Formula & Space group & Theory & Plasma frequency along the direction where it is lowest [eV] \\
\hline
Hf3Au2In3 & P-62m, hexagonal & ML-r2SCAN & 2.6 \\
ErLiSi & Pnma & ML-r2SCAN & 0.9 \\
AcCu3 & R-3m, rhombohedral & ML-r2SCAN & 3.1 \\
Sb3C & Cmcm & ML-r2SCAN & 2.2 \\
Cr2Rh3Sn & Cmmm, orthorhombic & ML-r2SCAN & 2.2 \\
LaNiTh & P63/mmc & ML-r2SCAN & 3.5 \\
Co2Si & P2/m, monoclinic & ML-r2SCAN & 2.3 \\
LiY7In6Se3S5 & P63mc, hexagonal & ML-r2SCAN & 1.2 \\
TaRu6In5 & Cmmm & ML-r2SCAN & 3.7 \\
Ta11Te2 & P1, triclinic & ML-r2SCAN & 1.6 \\
BaPd5Si2 & Immm, orthorhombic & ML-r2SCAN & 3.0 \\
CaAg2Au4Al & R-3m, rhombohedral & ML-r2SCAN & 4.8 \\
Y2FSn6 & Pbam & ML-r2SCAN & 2.4 \\
La2RhGa8 & P4/mmm, tetragonal & ML-r2SCAN & 3.2 \\
RhWGa & P63/mmc, hexagonal & ML-r2SCAN & 4.4 \\
MoPd6Sn & P4/mmm, tetragonal & ML-r2SCAN & 2.6 \\
BaSr2ZnC & Pbca, orthorhombic & ML-r²SCAN+rVV10 & 1.5 \\
Zr3NbZn2 & P4/mmm, tetragonal & ML-r2SCAN & 2.4 \\
Sr2Zn2Si3 & Cmcm, orthorhombic & ML-r2SCAN & 1.5 \\
CuCoAuSe3 & C2/m, monoclinic & ML-r²SCAN+rVV10 & 1.3 \\
Ti4Fe2As3 & P-3m1, trigonal & ML-r2SCAN & 1.7 \\
AgSb2SnSe4 & P2/m & ML-r²SCAN+rVV10 & 3.9 \\
Sr5TmNiPt3 & I4/mcm, tetragonal & ML-r2SCAN & 2.0 \\
NaCa2Al5 & P63/mmc, hexagonal & ML-r2SCAN & 2.6 \\